Approximate values from a learned model (not simulated directly).

Be4TeSe3 (R3m, #160), interstitial beryllium (Be_i), under the most favorable growth conditions for the defect; ML-r²SCAN with HSE06 band edges (remark: further charges may be stable); defect formation energy E^f for a mid-gap Fermi level: 3.5 eV
BeBa2Sb2 (P-3m1); ML-r²SCAN+rVV10 (remark: without LO-TO splitting); ω_max(Γ): 500 1/cm
BaScPrO5 (C2/c); ML-r2SCAN; conduction-band effective mass: 1.5 m_0
Zn5Au15N12 (C2/m, #12); ML-r2SCAN; shear modulus μ: 25 GPa
crystalline V3Al on amorphous Al2O3; ML-r2SCAN (remark: a learned potential made the glass; this method failed a lab check); Φ_m,eff: 3.9 eV
Cr impurity in Ir at T = 650 K; ML-r2SCAN; grain boundary segregation free energy: -0.1 eV
V2P(10-10) surface (P-62m, #189); ML-r2SCAN; E_surf: 2.2 J m-2
InAs/CdSSe (Se fraction 0.5) heterojunction, coherently strained to (001)-oriented InP; ML-HSE06+SOC (remark: this method failed a lab check); valence band offset (first layer relative to the second layer): 1.1 eV